crystal, functional, remark, result
"a-Al2O3–Ta2O5–TiO2–SiO2 (39.5 mol% Al2O3, 28.6 mol% Ta2O5, 16.8 mol% TiO2, 15.1 mol% SiO2)", ML-DFT (r2SCAN), a learned potential made the glass, predicted Eg (with band tails) 3.37 eV
a-Ge5Si10As48S37 (at.%), ML-hybrid DFT (HSE06), a learned potential made the glass, predicted bandgap energy with band tails omitted 2.23 eV
"a-SiO2–La2O3 (88.3 mol% SiO2, 11.7 mol% La2O3)", ML-hybrid DFT (HSE06), a learned potential made the glass, predicted Eg (with band tails) 5.84 eV
"a-SiO2–SrO (92 mol% SiO2, 8 mol% SrO)", ML-hybrid DFT (HSE06), a learned potential made the glass, predicted Eg (with band tails) 5.65 eV
amorphous Si57Al32Mg11 oxide, ML-hybrid DFT (HSE06), a learned potential made the glass, predicted Eg (with band tails) 5.66 eV
"a-Al2O3–Sc2O3–SiO2–La2O3 (23.6 mol% Al2O3, 23.6 mol% Sc2O3, 37.4 mol% SiO2, 15.4 mol% La2O3)", ML-hybrid DFT (HSE06), a learned potential made the glass, predicted Eg (with band tails) 5.53 eV
amorphous Si28Se72, ML-r2SCAN+D3, a learned potential made the glass, predicted bandgap energy with band tails omitted 2.25 eV
amorphous Ti67Si33 oxynitride with 20% N, ML-hybrid DFT (HSE06), a learned potential made the glass, predicted Eg (with band tails) 3.09 eV
amorphous Si73Sc22Ti5 oxynitride with 9% N, ML-hybrid DFT (HSE06), a learned potential made the glass, predicted Eg (with band tails) 4.32 eV
a-Sr0.36Si0.33Sc0.31O0.79N0.46, ML-DFT (r2SCAN), a learned potential made the glass, predicted Eg (with band tails) 2.78 eV
a-Ge40As13Te47 (at.%), ML-r2SCAN+D3, a learned potential made the glass, predicted bandgap energy with band tails omitted 0.97 eV
amorphous Ge35Si27Te22Se16, ML-r2SCAN+D3, a learned potential made the glass, predicted bandgap energy with band tails omitted 1.25 eV
a-Te80Al20, ML-r2SCAN+D3, a learned potential made the glass, predicted bandgap energy with band tails omitted 1.02 eV
a-Sc13Ge34Sb8S45 (at.%), ML-r2SCAN+D3, a learned potential made the glass, predicted bandgap energy with band tails omitted 1.65 eV
a-Ga34Te24Se42 (at.%), ML-hybrid DFT (HSE06), a learned potential made the glass, predicted bandgap energy with band tails omitted 1.94 eV
amorphous Ge27S64Se9, ML-hybrid DFT (HSE06), a learned potential made the glass, predicted bandgap energy with band tails omitted 3.03 eV